Estimates, from a fitted model

# ML-estimated band gap [electron-volts]; ML-estimated total thermal conductivity [W m⁻¹ K⁻¹]; ML-estimated melting point [K]; ML-estimated Debye temperature [K]
MgCr<sub>1.62</sub>Rh<sub>0.38</sub>O<sub>4</sub> is 2.4 7.2 2348 590
GeMo<sub>2</sub>O<sub>8</sub> is 3.5 4.04 1063 370
In<sub>0.25</sub>Sc<sub>0.75</sub>Br<sub>3</sub> is 3.5 0.91 791 150
Sr<sub>3</sub>Ge<sub>0.97</sub>Si<sub>0.03</sub>O is 0.78 0.92 1690 300
CrSnO3 is 1.9 4.08 1591 420
BaDy<sub>2</sub>WO<sub>7</sub> is 3.7 1.22 2149 380
Sc<sub>2</sub>AgAsS<sub>2</sub> is 1.0 2.00 1551 300
KCa0.7Ba0.3H3 is 4.4 2.87 1008 350